Output of a DFT surrogate for materials that may not exist

the crystalline Ti3MoC4–a-ZrO2 interface, with 7 interfacial O atoms per nm² was studied in ML-r2SCAN meta-GGA (remark: a learned potential made the glass), where its work of separation with slabs frozen at the interface geometry equals 3.26 J/m².
Within ML-r2SCAN meta-GGA, the a-SiO2/a-HfO2 heterostructure with a ternary oxide interlayer of 75 cation% Tc and 25 cation% Ag (remark: a learned potential made the glass; this method failed a lab check; the HfO2 is largely crystalline) is found to have a Vth shift of -0.436 V.
Within ML-r2SCAN+rVV10 with HSE06 band edges, β-TeO3(11-20) with a hexagonal Be(10-10) overlayer, fit 2 (remark: this method failed a lab check) is found to have a Schottky barrier Φn of -0.38 eV.
CuGeS3Tl (Cmcm, orthorhombic) was studied in ML-r2SCAN meta-GGA, where its εs equals 28.5.